# A fitted model's guesses for real and hypothetical materials (not simulated directly)

Calculations on ZrZn$_{4}$NiAgPd$_{15}$ [P4mm, no. 99] with ML-r2SCAN yield a modulus of elasticity in shear of 53 GPa.